Surrogate-model predictions

| crystal | symmetry | case | functional | result |
|---|---|---|---|---|
| alpha-quartz SiO2 | - | B on the Si sublattice directly beside one Sr atom in place of a host Si atom | ML-HSE06 | charge-conserving binding energy for B_Si(0) + Sr_Si(+1) → B_Si–Sr_Si(+1) 2.35 eV |
| wurtzite GaN | P63mc | K interstitial next to the F interstitial | surrogate HSE06 | binding energy (positive if they attract) (F_i(+1) + K_i(+1) → F_i–K_i(+2)) -0.03 eV |
| polar orthorhombic HfO2 | - | B_Hf-V_Hf pair | surrogate HSE06 | binding energy (attraction positive) for B_Hf(-1) + v_Hf(-2) → B_Hf–v_Hf(-3) 0.86 eV |
| silicon | - | nearest-neighbour pair of Zn substituting for Si and Mn at an interstitial site | ML-estimated HSE06 | binding energy associated with Zn_Si(-1) + Mn_i(+1) → Zn_Si–Mn_i(0) 2.01 eV |
| cubic diamond (C) | - | O on C's site next to Zn on C's site | ML-estimated HSE06 | pair binding energy at total charge +1 4.57 eV |
| α-Al2O3 | - | complex of substitutional Li on the Al sublattice and Li at an Al site | ML-predicted HSE06 | binding energy associated with Li_Al(-2) + Li_Al(-1) → Li_Al–Li_Al(-3) -0.28 eV |
| β-Ga2O3 | - | O monovacancy next to Ca at a site normally held by Ga | surrogate HSE06 | equilibrium binding energy at the conduction band's bottom 0.31 eV |
| Hf0.5Zr0.5O2 in hafnia's polar orthorhombic form, with Hf and Zr in alternate (001) planes | - | Al_Zr substitution paired with strontium replacing a hafnium atom | surrogate HSE06 | complex binding energy, Al_Zr(-1) + Sr_Hf(-2) → Al_Zr–Sr_Hf(-3) 0.04 eV |
| monoclinic ZrO2 | - | Be replacing a Zr atom next to Cd replacing a Zr atom | estimated HSE06 | binding energy of the complex formed via Be_Zr(0) + Cd_Zr(-2) → Be_Zr–Cd_Zr(-2) 0.96 eV |
| hafnon, HfSiO4 | - | interstitial nitrogen beside zirconium replacing a hafnium atom | surrogate HSE06 | binding energy of the -3 complex -0.27 eV |
| InGaZnO4 | P2/m | Li_Ga-Si_In complex, an ordered alloy | ML-HSE06 | charge-conserving binding energy for Li_Ga(-2) + Si_In(+1) → Li_Ga–Si_In(-1) 0.86 eV |
| 2H-MoS2 | - | Y on the Mo sublattice adjacent to a single H interstitial | surrogate HSE06 | defect-pair binding energy for Y_Mo(-1) + H_i(+1) → Y_Mo–H_i(0) 0.86 eV |
| 4H-SiC | P63mc | nearest-neighbor pair of a F_C substitution and copper at a carbon site | ML-HSE06 | binding energy (attraction positive) for Cu_C(0) + F_C(+2) → Cu_C–F_C(+2) 2.37 eV |
| bulk 2H-WSe2 | - | nearest-neighbour configuration of a single Be interstitial and F occupying one Se site | surrogate HSE06 | fixed-charge binding energy (q = +1) 1.14 eV |
| β-Si3N4 | - | S on the N site beside Nb at a Si site | surrogate HSE06 | binding energy (positive if they attract) (Nb_Si(-2) + S_N(-1) → Nb_Si–S_N(-3)) 1.01 eV |
| tetragonal SrTiO3 | I4/mcm | nearest-neighbor pair of substitutional W on the Ti sublattice and Mg on the Sr site | ML-HSE06 | binding energy (positive if they attract) (Mg_Sr(0) + W_Ti(+1) → Mg_Sr–W_Ti(+1)) -0.03 eV |
| wurtzite BeO | - | complex of substitutional C on the O sublattice and a Cl_i interstitial | estimated HSE06 | binding energy (positive if they attract) (C_O(+2) + Cl_i(+1) → C_O–Cl_i(+3)) 1.46 eV |
| bixbyite In2O3 | Ia-3 | N on the O sublattice next to B at a site normally held by In | ML-estimated HSE06 | fixed-charge binding energy (q = +1) 1.27 eV |
| rutile SnO2 | P42/mnm | Ca replacing a Sn atom paired with F replacing an O atom | ML-predicted HSE06 | binding energy (positive if they attract) (Fermi level at the conduction band's bottom) 1.49 eV |
| zinc-blende InP | - | iron atom occupying an indium site paired with substitutional nitrogen on the phosphorus sublattice | estimated HSE06 | binding energy (positive if they attract) (Fermi level at the conduction band's bottom) 0.15 eV |
| alpha-quartz GeO2 | P3121 | S_O-H_i pair | ML-HSE06 | neutral complex dissociation energy 0.13 eV |
| germanium | - | Al at a site normally held by Ge immediately neighbouring a single Zn atom replacing Ge | ML-HSE06 | binding energy when E_F lies at the conduction band's bottom -0.93 eV |
| cubic Y2O3 | Ia-3 | Al_Y-Mo_Y pair | estimated HSE06 | energy gain upon Al_Y(0) + Mo_Y(0) → Al_Y–Mo_Y(0) 0.32 eV |
| zinc-blende GaAs | - | Ge on Ga's site next to interstitial Cu | ML-estimated HSE06 | reaction energy gain for Ge_Ga(+1) + Cu_i(-1) → Ge_Ga–Cu_i(0) 0.55 eV |